Estimated by a model fitted to DFT

Calculations on C on O's site next to Ca on Y's site in bixbyite Y2O3 with estimated HSE06 (remark: shallow levels aren't counted) yield a (-2/-3) level measured from the valence band maximum of 4.36 eV. With estimated HSE06, we obtain for the nearest-neighbour configuration of the N_C substitutional defect and a single Zn atom replacing C in C in Fd-3m (remark: shallow levels aren't counted) a 0/-1 thermodynamic level (from VBM) of 1.77 eV. With ML-predicted HSE06, we obtain for the first-neighbour pair formed by the Na-on-Mo substitution and the F interstitial in bulk 2H-MoS2 (remark: shallow levels aren't counted) a -2/-3 level relative to the VBM of 1.26 eV. Calculations on interstitial C next to interstitial vanadium (V, which isn't a vacancy) in zinc-blende GaP in F-43m with ML-estimated HSE (remark: shallow levels aren't counted) yield a (0/−) charge transition level above the VBM of 1.58 eV. Calculations on S replacing an O atom next to Si in place of one Al atom in alpha-Al2O3 in R-3c with surrogate HSE06 (remark: shallow levels aren't counted) yield a thermodynamic +1/-1 level above the valence band of 6.7 eV. Calculations on a nearest-neighbor pair of interstitial nickel and substitutional aluminum on the carbon sublattice in 3C-SiC in F-43m with ML-HSE06 (remark: shallow levels aren't counted) yield a ε(+1/0) above the valence band maximum of 1.17 eV. With ML-estimated HSE06, we obtain for a vacant O site and one Li atom in an interstitial position on neighbouring sites in argutite (GeO2) (remark: shallow levels aren't counted) a +3/+1 charge-state transition energy above the VBM of 2.01 eV. With ML-HSE06, we obtain for a nearest-neighbor pair of interstitial La and Ga in place of one O atom in hexagonal La2O3 (remark: shallow levels aren't counted) a +6/+4 ionization level above the VBM of 2.27 eV. Calculations on a complex of substitutional scandium on the hafnium sublattice and interstitial cobalt in Hf0.5Zr0.5O2 in hafnia's polar orthorhombic form, with Hf and Zr in alternate (001) planes with surrogate HSE06 (remark: shallow levels aren't counted) yield a +3/+2 level, VBM-referenced of 1.09 eV. Calculations on W substituting for Hf paired with the Ti-on-Hf substitution at nearest-neighbour distance in monoclinic HfO2 with surrogate HSE06 (remark: shallow levels aren't counted) yield a transition level for -2/-3 relative to the VBM of 5.55 eV. Calculations on the Al_Zn-C_Zn complex in zinc-blende ZnSe with ML-HSE06 (remark: shallow levels aren't counted) yield a +3/+1 level relative to the VBM of 0.93 eV. With estimated HSE06, we obtain for the Zr_Ga-F_i complex in wurtzite GaN in P63mc (remark: shallow levels aren't counted) a transition level above valence band (+2/+1) of 0.22 eV. Calculations on a complex of Be at an In site and an O vacancy in bixbyite In2O3 with surrogate HSE06 (remark: shallow levels aren't counted) yield a E(+2/+1) − E_VBM of 0.52 eV. With estimated HSE06, we obtain for a complex of a single Be atom replacing Si and the Ga_Si substitutional defect at nearest-neighbour separation in α-quartz SiO2 (remark: shallow levels aren't counted) a ε(-1/-2) − E_V of 3.21 eV. Calculations on one O atom in an interstitial position in the first coordination shell of one Y atom in place of a host Ga atom in crystalline InGaZnO4, with Ga and Zn ordered in rows with ML-HSE06 (remark: shallow levels aren't counted) yield a location of ε(+1/0) above the valence band edge of 0.8 eV. Calculations on Ta at a site normally held by Zr paired with the Li_Zr substitutional defect at nearest-neighbour distance in monoclinic ZrO2 with surrogate HSE06 (remark: shallow levels aren't counted) yield a thermodynamic charge transition level (-2/-3) from the valence band of 5.18 eV. With estimated HSE06, we obtain for C on N's site next to Zn on Si's site in sinoite (Si2N2O) (remark: shallow levels aren't counted) a 0/-1 thermodynamic level (from VBM) of 1.4 eV. With ML-estimated HSE06, we obtain for the first-neighbour pair formed by a vacancy on the Al sublattice and one Sb atom in place of a host La atom in rhombohedral LaAlO3 (remark: shallow levels aren't counted) a transition level above valence band (-3/-5) of 5.12 eV. Calculations on a single Cd atom replacing Sn paired with substitutional Fe on the Sn site at nearest-neighbour distance in α-SnO in P4/nmm with estimated HSE06 (remark: shallow levels aren't counted) yield a transition level above valence band (0/-1) of 0.23 eV. With estimated HSE06, we obtain for a N interstitial beside Ba on the Ga site in β-Ga2O3 (remark: shallow levels aren't counted) a 0/-1 charge-state transition energy above the VBM of 2.95 eV. Calculations on the S_N substitutional defect directly beside C at an interstitial site in wurtzite AlN in P63mc with ML-estimated HSE06 (remark: shallow levels aren't counted) yield a transition level above valence band (0/-1) of 3.19 eV. With estimated HSE06, we obtain for a Cr_i interstitial paired with an extra, interstitial Fe atom in silicon (remark: shallow levels aren't counted) a transition level above valence band (+1/0) of 1.03 eV. Calculations on Nb in place of one Ti atom beside an Ag_Ti substitution in rutile TiO2 with ML-predicted HSE06 (remark: shallow levels aren't counted) yield a (0/-2) level measured from the valence band maximum of 1.07 eV. Calculations on the Sb_Ga-Mn_i pair in CuAu-I ordered InGaAs2 in P-4m2 (an ordered alloy) with ML-predicted HSE06 (remark: shallow levels aren't counted) yield a +2/+1 thermodynamic level (from VBM) of 0.48 eV.